Learned estimates of DFT results for known or invented materials (not simulated directly)

ML-r2SCAN+U and HSE06 predicts that PtCrSbO$_6$ (space group P-1) has a static ε$_r$ of 11.2.
ML-r2SCAN meta-GGA predicts that SrPt(SbO$_4$)$_2$ (space group C2/m) has a static ε$_r$ of 10.3.
ML-r2SCAN+U and HSE06 predicts that NaNi(SO$_4$)F·2H$_2$O (space group P2$_1$/m) has a static ε$_r$ of 6.00.
ML-r2SCAN meta-GGA gives Nd2OSF2 (space group P63/m) a static ε$_r$ of 13.4.
ML-r2SCANh gives lanthanum(III) molybdate (space group P4$_2$/mnm) a static ε$_r$ of 7.8.
ML-r2SCAN meta-GGA gives Y$_2$Ta$_3$Mn$_8$Fe$_5$O$_{26}$ (space group P-1) a static ε$_r$ of 28.6.
ML-HSE06 hybrid DFT predicts that MgZrO3 (space group R-3) has a static ε$_r$ of 15.5.
ML-r2SCAN+rVV10 predicts that NaLiP10 (space group Cm) has a static ε$_r$ of 11.0.
ML-r2SCAN meta-GGA predicts that RbBaTlGa3BiO9 (space group I-42d) has a static ε$_r$ of 17.2.
ML-HSE06 hybrid DFT predicts that TbYAs$_2$O$_8$ (space group Pm) has a static ε$_r$ of 9.9.
ML-r2SCAN meta-GGA predicts that Ca10SnHg2Ge3P8 (space group P212121) has a static ε$_r$ of 20.3.
ML-HSE06 hybrid DFT gives C$_4$H$_5$LiO$_2$ (space group P1) a static ε$_r$ of 3.65.
ML-HSEsol gives scandium niobate (space group C2/c) a static ε$_r$ of 28.0.
ML-PBEsol+U gives ferroferric oxide (space group P2$_1$/m) a static ε$_r$ of 29.4.
ML-r2SCAN and HSE06 predicts that Sr$_2$HoRbO$_6$ (space group P2$_1$/c) has a static ε$_r$ of 12.9.
ML-r2SCAN+U and PBEsol+U predicts that La$_2$ZnMnO$_6$ (space group R-3) has a static ε$_r$ of 31.0.
ML-r2SCAN and r2SCAN+rVV10 predicts that SrZn2GeTe4 (space group I222) has a static ε$_r$ of 28.2.
ML-r2SCANh gives CaHfN$_2$ (space group R-3m) a static ε$_r$ of 55.5.
ML-HSE06 hybrid DFT predicts that Ba2LaGa3ZrSi2O14 (space group C2) has a static ε$_r$ of 13.2.
ML-r2SCAN and r2SCAN+rVV10 predicts that TiSbPS$_6$ (space group P-1) has a static ε$_r$ of 20.0.
ML-r2SCAN0 gives Y3F5 (space group C2/c) a static ε$_r$ of 10.2.
ML-r2SCAN and r2SCAN+rVV10 predicts that table salt (space group Fm-3m) has a static ε$_r$ of 5.30.
ML-r2SCAN meta-GGA gives BaZnAl$_2$S$_5$ (space group P2$_1$) a static ε$_r$ of 10.1.
ML-r2SCAN meta-GGA predicts that Rb$_2$SrBr$_4$ (space group Pbam) has a static ε$_r$ of 5.74.
ML-r2SCAN meta-GGA gives LiCaP (space group P63/mmc) a static ε$_r$ of 19.7.
ML-PBEsol+U predicts that CaNiF$_5$ (space group P-1) has a static ε$_r$ of 6.49.
ML-r2SCAN+U and HSE06 predicts that Rb$_2$Be$_4$Mn$_2$Si$_4$O$_{15}$ (space group Imm2) has a static ε$_r$ of 6.9.
ML-r2SCAN meta-GGA predicts that boron monoselenide (space group I4/m) has a static ε$_r$ of 6.9.
ML-r2SCAN meta-GGA predicts that MgGa$_{11}$Ta$_3$O$_{24}$ (space group Cm) has a static ε$_r$ of 17.0.
ML-r2SCAN and HSE06 predicts that Li2Ac12Cu3AgO24 (space group Cmmm) has a static ε$_r$ of 24.0.
ML-r2SCAN and r2SCAN+rVV10 gives BaCa$_4$As$_4$Se$_8$ (space group C2/m) a static ε$_r$ of 16.8.
ML-r2SCAN meta-GGA gives Sr$_4$Mg$_3$BeO$_8$ (space group Pnnm) a static ε$_r$ of 13.4.